Estimates, from a fitted model

For each compound: ML-estimated band gap [electron-volts]; ML-estimated bulk modulus [gigapascals]; ML-estimated enthalpy of formation from the elements [eV/at.]; ML-estimated shear modulus [GPa]
IrO6Pb2Zr | 0.77, 136, -1.8, 48.3
AlGaSe4Sr | 3.23, 35.8, -1.4, 21.3
Co2.9Fe0.1SnInSe2 | 0.31, 95, -0.29, 49.3
AgAs2NdO6 | 3.22, 75, -1.9, 31.1
Ba0.94Pb0.06RuO3 | 0.26, 130, -2.0, 48.4
Hg2Se4Si | 1.61, 40.9, -0.38, 17.8
Na1.95Li0.05CdO2 | 2.98, 66, -1.5, 32.8
BaPbS3 | 1.63, 38.4, -1.1, 18.7
Cl8FeMnS2 | 2.82, 15.5, -0.8, 7.4
Cu2SnCdSe2O2 | 1.07, 74, -0.78, 22.9
K4Nb1.04Ta0.96S11 | 2.16, 19.7, -1.1, 10.0
GeBiS | 0.53, 36.2, -0.27, 16.7
Cd2HgS5 [Pnma] | 1.97, 47.9, -0.42, 18.0
Cu0.32Bi2Se2.25N0.75 | 0.51, 42.1, -0.22, 18.9
La2CoP0.08Cr0.92O6 | 1.10, 158, -2.9, 63
Tb4InSbS9 | 2.06, 66, -1.7, 31.0